Surrogate-model predictions

Within ML-estimated HSE06, Al on Mo's site next to Mg on Mo's site in 2H-MoS2 in P63/mmc is found to have a binding energy (positive if they attract) (Al_Mo(-1) + Mg_Mo(-2) → Al_Mo–Mg_Mo(-3)) of -0.02 eV.

The Li(Si)–H(i) complex in beta-trisilicon tetranitride in P63/m was studied in ML-estimated HSE06, where its binding energy (positive if they attract) (Li_Si(-3) + H_i(+1) → Li_Si–H_i(-2)) equals 3.41 eV.

Within ML-predicted HSE06, the In(Si)–N(Si) complex in 4H-carborundum in P63mc is found to have a binding energy (positive if they attract) (In_Si(-1) + N_Si(0) → In_Si–N_Si(-1)) of 0.49 eV.

The C(Al)–Mn(Al) complex in α-aluminum(III) oxide was studied in estimated HSE06, where its binding energy (positive if they attract) (between neutral defects) equals 2.52 eV.

Sr on Si's site next to Y on Si's site in alpha-quartz SiO2 in P3221 was studied in ML-HSE06, where its binding energy (positive if they attract) (Sr_Si(-1) + Y_Si(-1) → Sr_Si–Y_Si(-2)) equals 0.31 eV.

Within ML-HSE06, the Al(Cd)–Nb(Cd) complex in cadmium(II) telluride is found to have a binding energy (positive if they attract) (between neutral defects) of 0.05 eV.

The Be(i)–C(i) complex in ordered Hf0.5Zr0.5O2 in Pc (an ordered alloy) was studied in ML-estimated HSE06, where its binding energy (positive if they attract) (Be_i(0) + C_i(-2) → Be_i–C_i(-2)) equals 1.06 eV.

Te on Ge's site next to Te on Ge's site in diamond-cubic Ge in Fd-3m was studied in ML-predicted HSE06, where its binding energy (positive if they attract) (Te_Ge(+2) + Te_Ge(+2) + 2 e⁻ → Te_Ge–Te_Ge(+2)) equals -0.13 eV.